# A fitted model's guesses

We ran ML-r2SCAN+rVV10 with HSE06 band edges on ML TiS3 supported on Ti2CCl2 (remark: this method failed a lab check) and found that its Schottky barrier Φ_n is 0.3 eV.
When monolayer ZrS2 on IrO2(110) is calculated with ML-r2SCAN+rVV10 with HSE06 band edges (remark: this method failed a lab check), the Schottky barrier Φ_n is 0.9 eV.
When monolayer SnO on Nb(110) is calculated with ML-r2SCAN+rVV10 with HSE06 band edges (remark: this method failed a lab check), the Schottky barrier Φ_n is 1.6 eV.
When ML α-In2Se3 (octahedral In down) supported on PdBi2 is calculated with ML-r2SCAN+rVV10 with HSE06 band edges (remark: this method failed a lab check), the Schottky barrier Φ_n is -0.5 eV.
When monolayer ZrNCl on Cd(10-10) is calculated with ML-r2SCAN+rVV10 with HSE06 band edges (remark: this method failed a lab check), the Schottky barrier Φ_n is 0.2 eV.
When ML MoTe2 supported on Al(100) is calculated with ML-r2SCAN+rVV10 with HSE06 band edges (remark: this method failed a lab check), the Schottky barrier Φ_n is 0.6 eV.
We ran ML-r2SCAN+rVV10 with HSE06 band edges on ML HfS2 supported on Mo(110) (remark: this method failed a lab check) and found that its Schottky barrier Φ_n is 0.4 eV.
When ML GaS supported on Os(0001) is calculated with ML-r2SCAN+rVV10 with HSE06 band edges (remark: this method failed a lab check), the Schottky barrier Φ_n is 0.8 eV.
We ran ML-r2SCAN+rVV10 with HSE06 band edges on ML BiOCl supported on ZrSiS (remark: this method failed a lab check) and found that its Schottky barrier Φ_n is 0.2 eV.
When monolayer SnS on AuIn2(111) is calculated with ML-r2SCAN+rVV10 with HSE06 band edges (remark: this method failed a lab check), the Schottky barrier Φ_n is 0.8 eV.
We ran ML-r2SCAN+rVV10 with HSE06 band edges on ML MoSi2N4 supported on As(01-12) (remark: this method failed a lab check) and found that its Schottky barrier Φ_n is 0.8 eV.
When ML WSi2N4 supported on As(01-12) is calculated with ML-r2SCAN+rVV10 with HSE06 band edges (remark: this method failed a lab check), the Schottky barrier Φ_n is 1.4 eV.